# Values estimated by a neural network for real and hypothetical materials

With ML-r2SCAN, we obtain for the calcium aluminum nitride Ca3Al2N4 (Pnnm) a phonon contribution to the Helmholtz free energy (T = 600 K) of -32 meV atom⁻¹. With ML-r2SCAN, we obtain for the sodium chromium oxide Na2CrO4 (Pnma) a highest longitudinal-optic (LO) polar mode frequency of 1019 cm⁻¹. With ML-r2SCAN, we obtain for Th(NH3)F4 (P-1) a r2SCAN band gap without spin-orbit coupling of 6.8 eV. With ML-r2SCAN, we obtain for Y4SbTeSe2 (P2/m) a net spin moment of 0.00 Bohr magnetons per atom. With ML-r2SCAN, we obtain for AgBi(IO3)4 (Cc) a ∂E_g/∂p of -15 meV/GPa. Calculations on MgP2O6 (C2/m) with ML-HSE06 yield a density ρ of 2.9 g/cm^3. With ML-r²SCAN, against HSE06's band edges, we obtain for Na in an interstitial position in Zn2SiO4-II a depth of the defect's deepest level from the nearer band edge of 0.47 eV. With ML-r2SCAN, we obtain for the potassium yttrium copper sulfide KY2CuS4 (Cmcm) (at a temperature of 300 K) a median v_g (heat carriers) of 2.6 km/s.